1. Cr4GaPd5 in No. 123: ML-r2SCAN formation energy with SOC -0.25 eV per atom
2. AgCrF4 in Cmmm: ML-r²SCAN+U separation of the two highest valence bands in the VBM spin channel 0.219 eV
3. Ge2OSc2Sr2 in No. 139: ML-r2SCAN hyperbolic bandwidth 0.000 eV
4. C10H17N3InP2 in No. 2: ML-r²SCAN+rVV10 DOS effective mass m_d* of the conduction band 4.5 m0
5. BiSe3 in No. 59: ML-r2SCAN reflectivity (650 nm) 51.5 %
6. B4BiHf2O12Tl in No. 148, at a temperature of 300 K: ML-r2SCAN lattice heat conductivity 1.55 W/(m K)
7. CaAu2Ga5 in C2/m: ML-r2SCAN solar absorptance of an opaque sample 31.2 %
8. Ir2Ni2PtZn in No. 166: ML-r2SCAN imaginary dielectric function ε_2 (interband only) at 1.25 eV 49.4
9. Cd3Cu2Dy4S12Sn in No. 11: ML-r²SCAN and r²SCAN+rVV10 R (below E_g) 0.209
10. In3Pt9Ti16 in No. 162: ML-r2SCAN rms electron group velocity at E_F 1.98 ×10⁵ m/s
11. AgGd3Pd3 in No. 63: ML-r2SCAN lowest Drude plasma frequency 2.62 eV
12. Sb2TiZn in No. 8: ML-r2SCAN imaginary dielectric function ε_2 (interband only) at 2 eV 19.0